Machine-learning estimates for real and hypothetical materials (not simulated directly)

BaIr on amorphous SiO2
functional: ML-DFT-r2SCAN
remark: a learned potential made the glass
ideal work of separation with unrelaxed surfaces: 1.88 J/m²

Sr2AuReO6 (P21/c)
functional: ML-DFT-r2SCAN
electronic contribution to the dielectric constant from r2SCAN: 5.20